Estimates, from a fitted model

ML-estimated volume per atom [Å³]:
S2Ir4C13O12, 17.5
DyTaSi (P4/nmm), 20
intermetallic SrPt3, 18.5
NbAsH2F10, 13.8
Sn4Sb5 (P-3m1), 30
Ce2Te2W2O13, 14.4
Pr2GeS5, 23
Se12Mo, 27